Task: estimate the ML-r2SCAN+rVV10 result for orthorhombic Cu3V13 (space group No. 38).
Answer: B_0 165 GPa